Approximate values from a learned model for materials that may not exist (not first-principles results):

TeSe₂ (P1, no. 1), substitutional Li on the Te site (LiTe), under the most favorable growth conditions for the defect | ML-r²SCAN+rVV10 with HSE06 band edges (remark: further charges may be stable) | formation energy for EF in the middle of the band gap 0.60 eV
cobalt triphosphide (CoP₃) (Im3̄, no. 204), substitutional C on the P site (CP), under the most favorable growth conditions for the defect | ML-r²SCAN with HSE06 band edges (remark: further charges may be stable) | formation energy for EF in the middle of the band gap 2.37 eV
Li₂HoYTe₄ (lithium holmium yttrium telluride) (P3m1, no. 156), Cl interstitial (Clᵢ) | an ML model of the study of a defect (r²SCAN, against HSE06's band edges) (remark: further charges may be stable) | defect formation energy (DFE) with EF at the center of the band gap, under defect-favoring growth conditions 1.90 eV
Mg₆GeO₈ (Fm3̄m, no. 225), substitutional Sb on the Ge site (SbGe), under the most favorable growth conditions for the defect | ML-r²SCAN with HSE06 band edges (remark: further charges may be stable) | formation energy for EF in the middle of the band gap 0.12 eV
SrSe (Fm-3m), Nd on Sr's site, in the growth that favours it most | ML-r²SCAN+rVV10 with HSE06 band edges (remark: further charges may be stable) | formation energy for EF in the middle of the band gap -0.83 eV
Sr₂GeSb₄S₁₀ (P4₂/mbc, no. 135), substitutional Fe on the Sb site (FeSb), under the most favorable growth conditions for the defect | ML-r²SCAN+rVV10 with HSE06 band edges (remark: further charges may be stable) | formation energy for EF in the middle of the band gap 1.08 eV
PbGeSe2 (Pmc21), Pb vacancy, in the growth that favours it most | ML-r²SCAN+rVV10 with HSE06 band edges (remark: further charges may be stable) | formation energy for EF in the middle of the band gap 0.30 eV
hafnium tungstate (HfW₂O₈) (P2₁3, no. 198), antisite Hf on the W sublattice (HfW), under the most favorable growth conditions for the defect | ML-r²SCAN with HSE06 band edges (remark: further charges may be stable) | formation energy for EF in the middle of the band gap 2.59 eV
La₄N₂Se₃ (C2/c, no. 15), F interstitial (Fᵢ), under the most favorable growth conditions for the defect | ML-r²SCAN+rVV10 with HSE06 band edges (remark: further charges may be stable) | formation energy for EF in the middle of the band gap 1.26 eV
Na₅Nd₄Si₄O₁₆F (I4̄, no. 82), substitutional Zr on the Nd site (ZrNd), under the most favorable growth conditions for the defect | ML-r²SCAN with HSE06 band edges (remark: further charges may be stable) | formation energy for EF in the middle of the band gap -0.36 eV
GeSi₇ (P4̄3m, no. 215), H interstitial (Hᵢ) | an ML model of the study of a defect (r²SCAN, against HSE06's band edges) (remark: further charges may be stable) | defect formation energy (DFE) with EF at the center of the band gap, under defect-favoring growth conditions 2.05 eV
BiAgS2 (Pnma), Bi vacancy, in the growth that favours it most | ML-r²SCAN+rVV10 with HSE06 band edges (remark: further charges may be stable) | formation energy for EF in the middle of the band gap 1.29 eV
AgIn3Sb2Te2 (P-4m2), interstitial H | an ML model of the study of a defect (r²SCAN+rVV10, against HSE06's band edges) (remark: further charges may be stable) | defect formation energy (DFE) with EF at the center of the band gap, under defect-favoring growth conditions 1.52 eV
Cs3BiO (Cm), interstitial Na | an ML model of the study of a defect (r²SCAN+rVV10, against HSE06's band edges) (remark: further charges may be stable) | defect formation energy (DFE) with EF at the center of the band gap, under defect-favoring growth conditions 0.99 eV
LiSnP (R3m), P vacancy, in the growth that favours it most | ML-r²SCAN+rVV10 with HSE06 band edges (remark: further charges may be stable) | formation energy for EF in the middle of the band gap 1.44 eV
BiCu₂AlS₄ (bismuth copper aluminum sulfide) (I4̄2m, no. 121), substitutional P on the S site (PS) | an ML model of the study of a defect (r²SCAN+rVV10, against HSE06's band edges) (remark: further charges may be stable) | defect formation energy (DFE) with EF at the center of the band gap, under defect-favoring growth conditions 1.11 eV
Ba7Bi4O (C2/m), interstitial Al | an ML model of the study of a defect (r²SCAN+rVV10, against HSE06's band edges) (remark: further charges may be stable) | defect formation energy (DFE) with EF at the center of the band gap, under defect-favoring growth conditions 1.16 eV
Sr2GaSiP (P21/m), C on P's site, in the growth that favours it most | ML-r²SCAN+rVV10 with HSE06 band edges (remark: further charges may be stable) | formation energy for EF in the middle of the band gap 1.97 eV
AlTaO4 (Pbcn), interstitial N | an ML model of the study of a defect (r²SCAN, against HSE06's band edges) (remark: further charges may be stable) | defect formation energy (DFE) with EF at the center of the band gap, under defect-favoring growth conditions 6.29 eV
lithium triniobate (LiNb₃O₈) (Cmcm, no. 63), substitutional Mn on the Li site (MnLi), under the most favorable growth conditions for the defect | ML-r²SCAN with HSE06 band edges (remark: further charges may be stable) | formation energy for EF in the middle of the band gap -1.71 eV
Zn₃H₁₁C₃I₃N₂ (P1̄, no. 2), substitutional Se on the I site (SeI) | an ML model of the study of a defect (r²SCAN, against HSE06's band edges, with one trapped carrier's self-interaction removed) (remark: further charges may be stable) | defect formation energy (DFE) with EF at the center of the band gap, under defect-favoring growth conditions 0.60 eV
zirconia (ZrO₂) (P2₁/c, no. 14), substitutional Ta on the Zr site (TaZr), under the most favorable growth conditions for the defect | ML-r²SCAN with HSE06 band edges (remark: further charges may be stable) | formation energy for EF in the middle of the band gap -1.17 eV
Rb2GeSe3 (Pnma), Se on Ge's site, in the growth that favours it most | ML-r²SCAN with HSE06 band edges (remark: further charges may be stable) | formation energy for EF in the middle of the band gap 0.97 eV
scandium tantalate (ScTaO₄) (Pnc2, no. 30), substitutional Cl on the O site (ClO), under the most favorable growth conditions for the defect | ML-r²SCAN with HSE06 band edges (remark: further charges may be stable) | formation energy for EF in the middle of the band gap 0.53 eV
CsCd₂AlTe₄ (cesium cadmium aluminum telluride) (P3₁21, no. 152), Te vacancy (VTe), under the most favorable growth conditions for the defect | ML-r²SCAN with HSE06 band edges (remark: further charges may be stable) | formation energy for EF in the middle of the band gap 1.50 eV
Be2Ge2As3P (C2), P vacancy, in the growth that favours it most | ML-r²SCAN with HSE06 band edges (remark: further charges may be stable) | formation energy for EF in the middle of the band gap 1.97 eV
Ag₂BeGeSe₄ (I4̄, no. 82), Ge vacancy (VGe), under the most favorable growth conditions for the defect | ML-r²SCAN with HSE06 band edges (remark: further charges may be stable) | formation energy for EF in the middle of the band gap 2.09 eV
GaAlSb2 (I-42d), Sr on Ga's site, in the growth that favours it most | ML-r²SCAN+rVV10 with HSE06 band edges (remark: further charges may be stable) | formation energy for EF in the middle of the band gap 2.27 eV
Sr₂In₂O₅ (strontium indium oxide) (Ima2, no. 46), substitutional P on the O site (PO) | an ML model of the study of a defect (r²SCAN+rVV10, against HSE06's band edges) (remark: further charges may be stable) | defect formation energy (DFE) with EF at the center of the band gap, under defect-favoring growth conditions 3.70 eV
Zn₂Sn₂SbP₃ (C2, no. 5), antisite P on the Sb sublattice (PSb), under the most favorable growth conditions for the defect | ML-r²SCAN with HSE06 band edges (remark: further charges may be stable) | formation energy for EF in the middle of the band gap -0.08 eV
Mg₂Si₂AsP₃ (C2, no. 5), substitutional N on the As site (NAs), under the most favorable growth conditions for the defect | ML-r²SCAN with HSE06 band edges (remark: further charges may be stable) | formation energy for EF in the middle of the band gap 1.83 eV
Li6MgCl8 (P-42m), interstitial Cl, in the growth that favours it most | ML-r²SCAN with HSE06 band edges (remark: further charges may be stable) | formation energy for EF in the middle of the band gap 1.30 eV